# Learned estimates of DFT results for known or invented materials

Task: estimate the ML-r2SCAN+U result for NdCrO3 (Pm-3m) (remark: without LO-TO splitting).
Answer: highest-frequency Γ mode without LO–TO splitting 687 cm⁻¹

Q: What does ML-r²SCAN give for Cu₂SiTe₃ (Cmc2₁) (remark: without LO-TO splitting)?
A: The highest-frequency Γ mode without LO–TO splitting is 356 cm⁻¹.

Q: What does ML-r2SCAN+rVV10 give for Sn₃SrSe₄ (Pm) (remark: without LO-TO splitting)?
A: The highest-frequency Γ mode without LO–TO splitting is 199 cm⁻¹.

Q: What does ML-r²SCAN give for Y₃La₄S₈ (C2/m) (remark: without LO-TO splitting)?
A: The highest-frequency Γ mode without LO–TO splitting is 286 cm⁻¹.

Q: What does ML-r²SCAN give for InVNbTi (P4/mmm) (remark: without LO-TO splitting)?
A: The highest-frequency Γ mode without LO–TO splitting is 262 cm⁻¹.

Q: What does ML-HSE06 give for V₄Ta₂O₉ (P3c1) (remark: without LO-TO splitting)?
A: The highest-frequency Γ mode without LO–TO splitting is 744 cm⁻¹.

Task: estimate the ML-r²SCAN result for Ga₇Pt₄ (P4̄3m) (remark: without LO-TO splitting).
Answer: highest-frequency Γ mode without LO–TO splitting 200 cm⁻¹

Task: estimate the ML-r²SCAN result for CuSeF₆ (P1̄) (remark: without LO-TO splitting).
Answer: highest-frequency Γ mode without LO–TO splitting 541 cm⁻¹

Task: estimate the ML-r²SCAN result for PbCa₆O₈ (Fm3̄m) (remark: without LO-TO splitting).
Answer: highest-frequency Γ mode without LO–TO splitting 507 cm⁻¹

Task: estimate the ML-HSEsol result for CdMg₂Se₃ (Cc) (remark: without LO-TO splitting).
Answer: highest-frequency Γ mode without LO–TO splitting 301 cm⁻¹

Q: What does ML-r²SCAN give for cobalt(II) metavanadate (P2₁/c) (remark: without LO-TO splitting)?
A: The highest-frequency Γ mode without LO–TO splitting is 884 cm⁻¹.

Task: estimate the ML-HSEsol result for Ba2AsF (R-3m) (remark: without LO-TO splitting).
Answer: highest-frequency Γ mode without LO–TO splitting 206 cm⁻¹

Task: estimate the ML-r²SCAN result for Zn₂FrHP₂O₈ (Cmce) (remark: without LO-TO splitting).
Answer: highest-frequency Γ mode without LO–TO splitting 2055 cm⁻¹

Q: What does ML-r²SCAN give for KAgC₂N₂ (C2/c) (remark: without LO-TO splitting)?
A: The highest-frequency Γ mode without LO–TO splitting is 2340 cm⁻¹.

Q: What does ML-r2SCAN+rVV10 give for CuAlGeHfO₄ (Pc) (remark: without LO-TO splitting)?
A: The highest-frequency Γ mode without LO–TO splitting is 796 cm⁻¹.

Q: What does ML-r2SCAN+D4 give for In2Mo2SO10 (Pmn21) (remark: without LO-TO splitting)?
A: The highest-frequency Γ mode without LO–TO splitting is 1154 cm⁻¹.